# Machine-learning estimates

At the ML-r2SCAN+rVV10 with HSE06 band edges level, F-43m InP(110) deposited on R-3m KTbS2(10-14) (remark: 4f levels left out) shows a valence band discontinuity ΔEv (positive if higher in InP) of 1.00 eV.
According to ML-HSE06, Ir on Mg's site in MgBeS2 (space group I-42d) (remark: further charges may be stable) has a donor level (+/0) above Ev of 1.21 eV.